Machine-learning estimates for materials that may not exist:

amorphous Se94Zn6 oxide
functional: ML-r2SCAN+rVV10
remark: a learned potential made the glass
mass density ρm: 4.19 g cm⁻³

orthorhombic Na2S5 (110) deposited on tetragonal SrS2 (112), coincidence cell 2
functional: ML-r2SCAN+rVV10
remark: this method failed a lab check
work of separation: 0.51 J m-2

hcp W, dilute Ba solute
functional: ML-DFT-r2SCAN
enthalpy of dissolution of the solute from its elemental form: 7.48 eV

amorphous hafnium-nitrogen (80 at.% Hf and 20 at.% N, 2.645 g/cm3)
functional: ML-r2SCAN+rVV10
remark: a learned potential made the glass
Young's modulus (Y): 148 GPa

β-Ga2O3/β-AlGaO3 heterojunction, coherently strained to (010)-oriented β-Al1.5In0.5O3
functional: an ML model of a dielectric-dependent hybrid + spin-orbit coupling
remark: this method failed a lab check
valence band offset ΔEv (positive if lower in β-AlGaO3): 0.00 eV

Hf3AgIn2 (space group P4/mmm)
functional: ML-DFT-r2SCAN
Drude plasma frequency: 4.30 eV

Fe2 Ir13 La3 Ni7 (space group Pmmm)
functional: ML-DFT-r2SCAN
Drude plasma frequency: 3.02 eV

In0.875Ga0.125As0.75Sb0.25/In0.1875Ga0.8125As0.0625Sb0.9375 on GaSb(001)
functional: ML-HSE06 + spin-orbit coupling
remark: this method failed a lab check
valence band offset ΔEv (positive if lower in In0.1875Ga0.8125As0.0625Sb0.9375): -0.36 eV

a-Ca0.56W0.27Zr0.17Ox
functional: ML-r2SCAN with HSE06's shift
remark: a learned potential made the glass; this method failed a lab check
predicted Tauc-plot optical bandgap: 4.55 eV

Ac2Ni3Mo3O13 (space group Cm)
functional: ML-r2SCAN+U and HSE06
static k value: 20.9

a-In–Ga–Te–Se (15 at.% In, 14 at.% Ga, 47 at.% Te and 24 at.% Se)
functional: ML-r2SCAN+D3
remark: a learned potential made the glass
form. energy: -0.30 eV atom⁻¹

Cs3RbCaCr3At6Cl6 (space group R-3)
functional: ML-r2SCAN+rVV10
bulk elastic modulus: 19.2 GPa

a-HfSiO4 with a W3Mo metal gate
functional: ML-DFT-r2SCAN
remark: a learned potential made the glass; this method failed a lab check
effective work function (EWF): 4.19 eV

Er1 Fe3 Ge2 (space group P6/mmm)
functional: ML-DFT-r2SCAN
ρ(300 K): 67 uOhm cm

Ag2 Br6 Cs2 Pd1 (space group C2/m)
functional: ML-r2SCAN+rVV10
effective hole mass: 1.90 m_0

a-SnZnAlGaOx (Sn:Zn:Al:Ga = 86:5:6:3)
functional: ML-r2SCAN+rVV10
remark: a learned potential made the glass
Young's modulus (Y): 130 GPa